Values estimated by a neural network

[ML-r²SCAN] Ca4Zn6PdO12 [P63mc]: electron density-of-states effective mass = 2.3 mₑ
[ML-r²SCAN] AlTiGa6 [P4/mmm]: C_abs/V of a small sphere in water (700–1350 nm) = 2.5 μm²/μm³
[ML-HSE] SnS [R3m], lithium-for-tin substitution (remark: further charges may be stable): (0/-) thermodynamic transition level below the conduction band edge = 0.5 eV
[ML-r²SCAN] Ca6PdAg5 [Cmmm]: ΔEf with SOC = -0.3 eV atom⁻¹
[ML-r²SCAN+rVV10] Ca4AsO [Cm]: bulk modulus divided by modulus of rigidity = 1.8
[ML-r²SCAN] CsPt2Si2 [Fmmm]: L* value = 68
[ML-r²SCAN] Bi2Zn [C2/m]: imaginary part of the interband dielectric function at 1 eV = 46
[ML-r²SCAN] Sn4Ni2S [Pmmn]: imaginary part of the interband dielectric function at 1 eV = 33